Estimates from a network trained on simulations for known or invented materials (not simulated directly).

CaZnO2 [No. 33], Cl dopant on an O site (ClO), in the growth that favours it most by ML-r2SCAN with HSE06 band edges (remark: further charges may be stable) → formation energy with Fermi level in mid gap 0.16 eV
CuCd3InS5 [No. 5], Li dopant on a Cu site (LiCu), in the growth that favours it most by ML-r2SCAN+rVV10 with HSE06 band edges (remark: further charges may be stable) → formation energy with Fermi level in mid gap 0.05 eV
ordered ZnSe0.25S0.75 [No. 215], Nd dopant on a Zn site (NdZn), in the growth that favours it most by ML-r2SCAN with HSE06 band edges (remark: further charges may be stable) → formation energy with Fermi level in mid gap 1.43 eV
Ag2VNbO6 [No. 146], vacancy on the Ag sublattice (v_Ag) by an ML model of the study of a defect (r2SCAN, against HSE06's band edges) (remark: further charges may be stable) → defect's formation energy in mid-gap, under the growth that favours it 0.37 eV
ZnGeAs2 [No. 122], N dopant on an As site (NAs), in the growth that favours it most by ML-r2SCAN with HSE06 band edges (remark: further charges may be stable) → formation energy with Fermi level in mid gap 1.86 eV
Dy2Tc2O7 [Fd-3m], Cl on O's site, in the growth that favours it most by ML-r2SCAN with HSE06 band edges (remark: further charges may be stable) → formation energy with Fermi level in mid gap 2.21 eV
KCuS [No. 62], Zr dopant on a Cu site (ZrCu), in the growth that favours it most by ML-r2SCAN+rVV10 with HSE06 band edges (remark: further charges may be stable) → formation energy with Fermi level in mid gap 4.49 eV
CrMoO6 [Amm2], Nb on Mo's site, in the growth that favours it most by ML-r2SCAN with HSE06 band edges (remark: further charges may be stable) → formation energy with Fermi level in mid gap 2.25 eV